Machine-learning estimates, not calculations

We ran surrogate r²SCAN on interstitial vanadium diffusion in monoclinic zirconium oxide (No. 14) (charge state +3) and found that its migration barrier is 2.31 eV.
When the +1 state of diffusing Ru interstitials in LiTaO3 (R3c) (rhombohedral) is calculated with ML-estimated r2SCAN, the migration barrier is 1.94 eV.
We ran ML-predicted r2SCAN on the S_O–V_O complex carrying total charge +2 in wurtzite BeO and found that its migration energy is 2.57 eV.
When Sc interstitial, q = +3 in crystalline InGaZnO4, with Ga and Zn ordered in rows is calculated with ML-estimated r2SCAN, the long-range migration barrier is 1.37 eV.
We ran surrogate r2SCAN on vanadium diffusing interstitially in bixbyite yttrium sesquioxide (Ia-3) (5+ charge state) and found that its migration barrier is 1.9 eV.
When the 0 state of Re on interstitial sites in MoS2 (bulk 2H) is calculated with surrogate r2SCAN, the kinetic barrier to long-range diffusion is 1.3 eV.
We ran surrogate r2SCAN on Si migration by the vacancy mechanism in ZnS (F-43m) (zinc-blende, on Zn's site, paired with a vacancy of Zn, charge -2) and found that its hopping barrier for long-range diffusion is 1.74 eV.
We ran ML-r2SCAN on Mg_C bound to a nearest-neighbour C vacancy in rock-salt TaC and found that its migration enthalpy is 4.18 eV.
We ran ML-estimated r2SCAN on interstitially diffusing Ru [+2] in polar orthorhombic HfO2 and found that its migration barrier is 3.15 eV.
We ran estimated r2SCAN on iodine migration by the interstitial mechanism in MgO (Fm-3m) (rock-salt, charge -1) and found that its migration energy is 1.68 eV.
We ran estimated r2SCAN on C_int in the +4 charge state in θ-Al2O3 and found that its hopping barrier for long-range diffusion is 1.58 eV.
We ran ML-HSE06 on Si migration by the interstitial mechanism in GaSb (F-43m) (zinc-blende, charge +2) and found that its long-range migration barrier is 1 eV.